Rough figures, taken from calculations and perturbed at random

We ran approximate HSE06 hybrid DFT on La on Hf's site next to Sc on Hf's site in monoclinic HfO2 (P21/c) (remark: the host may rearrange around La_Hf–Sc_Hf(+1); a lower state of La_Hf–Sc_Hf(+1) may be missing; the host may rearrange around La_Hf–Sc_Hf(0)) and found that its ε(+1/0) − Ev is 0.79 eV. We ran approximate HSE06 hybrid DFT on a pair made of a P-for-C substitution and a P-for-Si substitution in 4H-carborundum (P63mc, hexagonal) and found that its pair binding energy for neutral defects (positive = bound) is 0.85 eV.